ML-r2SCAN+rVV10 gives glassy As43Sb23Te28S6 (remark: a learned potential made the glass) a formation energy of 0.07 eV/atom.
ML-r2SCAN+rVV10 gives glassy (ZnO)0.423(SiO2)0.402(Ga2O3)0.058(GeO2)0.116 (remark: a learned potential made the glass) a formation energy of -2.25 eV/atom.
ML-r2SCAN predicts that melt-quenched amorphous Fe75Ta12P13 (remark: a learned potential made the glass) has a formation energy of -0.05 eV/atom.
ML-r2SCAN+rVV10 gives amorphous Na51Ga28Ta16B5 oxide (remark: a learned potential made the glass) a formation energy of -2.30 eV/atom.
ML-r2SCAN+rVV10 predicts that amorphous Zn41W25Ge23In11 oxide (remark: a learned potential made the glass) has a formation energy of -1.88 eV/atom.
ML-r2SCAN predicts that melt-quenched amorphous Co61Hf39 (remark: a learned potential made the glass) has a formation energy of -0.14 eV/atom.
ML-r2SCAN gives melt-quenched amorphous Fe53Co12Nb12B23 (remark: a learned potential made the glass) a formation energy of -0.01 eV/atom.
ML-r2SCAN+rVV10 predicts that amorphous Si22Ge17Te61 (remark: a learned potential made the glass) has a formation energy of 0.05 eV/atom.